Predictions of a model fitted to DFT for real and hypothetical materials (not first-principles results).

We ran an ML model of the study of a defect (r2SCAN, against HSE06's band edges) on an indium dopant on a gallium site (InGa) in ZnGaPS [R3m] (remark: further charges may be stable) and found that its defect formation enthalpy at mid-gap EF under the growth conditions most favourable to the defect is 0.34 eV.
When YGe3O2(SO3)2Cl [Pmmn] is calculated with ML-r2SCAN+U, the B0 is 51.1 GPa.
When CsPrTe2 (cesium praseodymium telluride) [R-3m] is calculated with ML-hybrid DFT (HSE06) (remark: 4f levels left out), the predicted electronic band gap is 1.86 eV.
When the Fe-Ga-Al compound FeGa2Al [P2_1/c] is calculated with ML-DFT (r2SCAN), the effective mass (holes) is 1.02 m_e.